Estimates, from a fitted model

Columns: ML-estimated band gap [eV]; ML-estimated polycrystalline shear modulus [GPa]
ZnHg3(TeCl2)2 = 2.58 10.4
Zn0.658Co0.282Fe0.01Cr0.05O = 2.99 52
BaMnSeF = 2.12 27.8
Ag<sub>4</sub>P<sub>2</sub>Se<sub>0.04</sub>S<sub>6.96</sub> = 2.55 12.3
CeSF<sub>0.97</sub>O<sub>0.03</sub> = 2.09 46.9
Ho0.5Y0.5ClO = 5.72 41.0
Rb<sub>0.08</sub>K<sub>0.92</sub>YS<sub>2</sub> = 4.00 29.4
BaGe0.8Si0.2P2O8 (space group C2/m) = 6.40 50